Estimated by a model fitted to DFT

Formula, Space group, System, Method, Result
HfO2, Pca21, 1NN complex of one Ca atom in place of a host Hf atom with Si occupying one Hf site, estimated HSE06, "complex binding energy, Ca_Hf(-2) + Si_Hf(0) → Ca_Hf–Si_Hf(-2) 0.58 eV"
α-Al2O3, -, nearest-neighbor pair of a vacant O site and P in place of one O atom, ML-predicted HSE06, binding energy (positive if they attract) (between neutral defects) 1.8 eV
diamond cubic Si, -, Bi on Si's site next to interstitial Fe, estimated HSE06, binding energy with pair and constituents neutral 0.09 eV
wurtzite GaN, P63mc, "complex of As on the N site and an extra, interstitial Cu atom", estimated HSE06, "binding energy, neutral complex from neutral partners 0.33 eV"